At the ML-r2SCAN+rVV10 level, V2S in P31m shows a reflectivity at 550 nm of 56.0 %.

According to ML-r2SCAN, HfGe in P6/mmm has a reflectivity at 550 nm of 49.5 %.

According to ML-r2SCAN, Ta3Nb2Mo in P2_1/m has a reflectivity at 550 nm of 52.4 %.

According to ML-r2SCAN, Sr21Ga14Mo3PtAu28 in C2/m has a reflectivity at 550 nm of 55.4 %.

According to ML-r2SCAN, CoNi6P in P4/mmm has a reflectivity at 550 nm of 65.2 %.

According to ML-r2SCAN, Ca16Y2Ga6Pd17 in P4/mmm has a reflectivity at 550 nm of 58.8 %.

According to ML-r2SCAN, YScRhAu in F-43m has a reflectivity at 550 nm of 41.6 %.

According to ML-r2SCAN, Sr2Cd2Sn3 in C2/m has a reflectivity at 550 nm of 56.2 %.